{"formula": "Al2SrO4", "sg": "Fd-3m", "xc": "ML-r2SCAN+rVV10", "average lattice thermal conductivity κL at 300 K without isotope scattering (Boltzmann transport equation, r2SCAN) [W/m-K]": 4}
{"formula": "Li9Be4AuGe4B2S20", "sg": "I-4", "xc": "ML-r²SCAN", "average lattice thermal conductivity κL at 300 K without isotope scattering (Boltzmann transport equation, r2SCAN) [W/m-K]": 1.6}
{"formula": "BaLaAlGeO6", "sg": "F-43m", "case": "temperature: 300", "xc": "ML-r²SCAN", "average lattice thermal conductivity κL at 300 K without isotope scattering (Boltzmann transport equation, r2SCAN) [W/m-K]": 7}
{"formula": "Zn2GeSe2S2", "sg": "P-1", "case": "T/K = 300", "xc": "ML-r²SCAN", "isotopically pure lattice thermal conductivity [W/m-K]": 7}
{"formula": "Li2CdSnSe4", "sg": "Pmn21", "xc": "ML-r²SCAN", "average lattice thermal conductivity κL at 300 K without isotope scattering (Boltzmann transport equation, r2SCAN) [W/m-K]": 4}
{"formula": "Na2K3FeO4", "sg": "Pnnm", "case": "T/K = 300", "xc": "ML-r2SCAN+U", "isotopically pure lattice thermal conductivity [W/m-K]": 1.5}
{"formula": "Ag2CdGeSeS3", "sg": "P-1", "case": "T/K = 300", "xc": "ML-r²SCAN", "isotopically pure lattice thermal conductivity [W/m-K]": 0.4}
{"formula": "half-Heusler ZrRhBi", "case": "T/K = 300", "xc": "ML-r²SCAN", "isotopically pure lattice thermal conductivity [W/m-K]": 13}
{"formula": "ScCl2F", "sg": "Immm", "case": "temperature: 300", "xc": "ML-r2SCAN+rVV10", "average lattice thermal conductivity κL at 300 K without isotope scattering (Boltzmann transport equation, r2SCAN) [W/m-K]": 7}
{"formula": "CoPtF6", "sg": "P-1", "case": "T/K = 300", "xc": "ML-r2SCAN+U+rVV10", "isotopically pure lattice thermal conductivity [W/m-K]": 7}
{"formula": "LaCoIrO6", "sg": "P312", "case": "T/K = 300", "xc": "ML-r2SCAN+U", "isotopically pure lattice thermal conductivity [W/m-K]": 6}
{"formula": "Gd2Te2Mo2O15", "sg": "Pnma", "case": "T/K = 300", "xc": "ML-r²SCAN", "isotopically pure lattice thermal conductivity [W/m-K]": 2.0}